ML-r²SCAN predicts that Mg₂HfO₄ (Fd-3m) (at 300 K) has a v_median of heat-carrying phonons of 3.5 km/s.
ML-r²SCAN+rVV10 predicts that CdSe (F-43m) (at 300 K) has a v_median of heat-carrying phonons of 1.8 km/s.
ML-r²SCAN gives TiIrSb (F-43m) (at 300 K) a v_median of heat-carrying phonons of 2.5 km/s.
ML-r²SCAN+U gives CrFeZn₂O₆ (C2/c) (at 300 K) a v_median of heat-carrying phonons of 3.4 km/s.
ML-r²SCAN predicts that LaTiSbO₆ (C2/m) (at 300 K) has a v_median of heat-carrying phonons of 2.9 km/s.
ML-r²SCAN predicts that NaTmSe₂ (Pbam) (at 300 K) has a v_median of heat-carrying phonons of 1.8 km/s.
ML-r²SCAN gives Na₂Zn₂O₃ (P2₁/c) (at 300 K) a v_median of heat-carrying phonons of 2.5 km/s.
ML-r²SCAN predicts that Ba₂CuO₂S (P4/mmm) (at 300 K) has a v_median of heat-carrying phonons of 2.4 km/s.
ML-r²SCAN gives Pr₄Al₂O₉ (P2₁/c) (at 300 K) a v_median of heat-carrying phonons of 3.0 km/s.
ML-r²SCAN gives Cs₂CeBi₂Se₆ (Pna2₁) (at 300 K) a v_median of heat-carrying phonons of 1.3 km/s.
ML-r²SCAN gives Ba₂Bi₂O₅ (P-3) (at 300 K) a v_median of heat-carrying phonons of 1.7 km/s.
ML-r²SCAN+rVV10 predicts that SnAs₂S₆ (R3) (at 300 K) has a v_median of heat-carrying phonons of 2.4 km/s.
ML-r²SCAN+rVV10 predicts that SrCaMgAs₂ (Cmc2₁) (at 300 K) has a v_median of heat-carrying phonons of 2.4 km/s.
ML-r²SCAN predicts that Rb₂PO₃F (Pnma) (at 300 K) has a v_median of heat-carrying phonons of 1.7 km/s.
ML-r²SCAN+U predicts that La₂CoTiO₆ (R-3) (at 300 K) has a v_median of heat-carrying phonons of 2.8 km/s.
ML-r²SCAN gives AcYSe₂Te (I4mm) (at 300 K) a v_median of heat-carrying phonons of 1.8 km/s.
ML-r²SCAN gives Cu₂SnSiSeS₃ (Cm) (at 300 K) a v_median of heat-carrying phonons of 2.1 km/s.
ML-r²SCAN predicts that Ca₃(BO₃)As (P6₃/mmc) (at 300 K) has a v_median of heat-carrying phonons of 3.2 km/s.
ML-r²SCAN gives BaCe₂BeS₅ (I4/mcm) (at 300 K) a v_median of heat-carrying phonons of 2.4 km/s.
ML-r²SCAN predicts that SmHS (P-1) (at 300 K) has a v_median of heat-carrying phonons of 2.6 km/s.
ML-r²SCAN gives Sr₅Cu₄Bi₂AuF₃₀ (I-4m2) (at 300 K) a v_median of heat-carrying phonons of 1.9 km/s.
ML-r²SCAN predicts that SbMg₃(CO₃)₄ (C2/m) (at 300 K) has a v_median of heat-carrying phonons of 3.1 km/s.
ML-r²SCAN+U predicts that InU₂PO₆ (R3) (at 300 K) has a v_median of heat-carrying phonons of 2.2 km/s.
ML-r²SCAN gives MgZnSi₂As₄ (I-4) (at 300 K) a v_median of heat-carrying phonons of 2.7 km/s.